Estimates, from a fitted model

For each compound: ML-estimated ion-clamped dielectric constant; ML-estimated enthalpy of formation [eV/atom]; ML-estimated thermal conductivity [W/(cm K)]; ML-estimated fundamental gap [electron volts]; ML-estimated melting point [K]
Si₂S₄TeAs₂ is 7.3, -0.42, 0.014, 1.89, 780
Fe0.9114Mn0.0186O (Fm-3m) is 6.7, -1.5, 0.061, 1.32, 1600
PrBr2 is 5.5, -2.0, 0.012, 1.26, 1100
BaCu2PbO4 is 5.9, -1.4, 0.026, 1.23, 1300
InCrCl₆ (indium chromium chloride) is 3.57, -1.4, 0.015, 2.51, 760
Sr7I2F12 is 2.56, -3.9, 0.019, 6.84, 1400
ILaS₂O₈ is 3.15, -2.0, 0.017, 4.63, 970
MoCl6 is 4.67, -0.9, 0.015, 2.11, 390
CsCl₃ (cesium chloride) is 2.88, -1.2, 0.0055, 3.43, 450
NaSb₂ (sodium antimonide) is 13.8, -0.26, 0.015, 0.70, 730
Pb₀.₉₉Mn₀.₀₁Se (lead manganese selenide) is 22.8, -0.50, 0.017, 0.25, 1300
Bi₀.₁₂Y₀.₈₈VO₄ (bismuth yttrium vanadium oxide) is 4.11, -3.0, 0.061, 3.35, 1900
CsNb₄N₇ (cesium niobium nitride) is 9.1, -1.0, 0.053, 1.55, 1900
MgCd₂Sb₂ (magnesium cadmium antimonide) is 17.0, -0.24, 0.013, 0.35, 940
Nd₀.₄₆₉Ir₀.₂₀₁S₂ (neodymium iridium sulfide) is 7.4, -1.3, 0.017, 1.74, 1300
Sr2Re0.43Cr1.57O6 is 6.0, -2.7, 0.033, 1.10, 2000